Estimated by a model fitted to DFT

Cr3C (001) with a Li (110) overlayer / ML-r2SCAN+rVV10 / separation work: 2.25 J/m^2
P4/mmm CuAu(001) on P4/nmm SmSF(001) / ML-r2SCAN+rVV10 (remark: this method failed a lab check: work of separation) / separation work: 1.56 J/m^2
Pnma Ni2Ge(100) on Ibam Ba2ZnSb2(011) / ML-r2SCAN+rVV10 (remark: this method failed a lab check: work of separation) / separation work: 1.57 J/m^2
PaIr3 (111) with an YB2 (11-20) overlayer / ML-r2SCAN+rVV10 / separation work: 3.54 J/m^2
MoC (10-11) with a ZrSi2 (010) overlayer / ML-r2SCAN+rVV10 / separation work: 4.57 J/m^2
Pnma Ru2Si(010) on Fm-3m TiN(100) / ML-r2SCAN+rVV10 / separation work: 2.95 J/m^2
SrHg (110) with a Pt (111) overlayer / ML-r2SCAN+rVV10 / separation work: 3.08 J/m^2
Zr2Ni (101) with a Nb3S4 (11-20) overlayer / ML-r2SCAN+rVV10 / separation work: 2.25 J/m^2
YSe (100) with a Co2MnSi (110) overlayer / ML-r2SCAN+rVV10 / separation work: 1.96 J/m^2
Ni2Si (001) with a FeAl6 (001) overlayer / ML-r2SCAN+rVV10 / separation work: 3.42 J/m^2
P63/mmc Ti3Al(0001) on I41/amd Sn(101) / ML-r2SCAN+rVV10 / separation work: 2.76 J/m^2
P42/mnm MoO2(100) on Pm-3m VIr3(100) / ML-r2SCAN+rVV10 / separation work: 3.76 J/m^2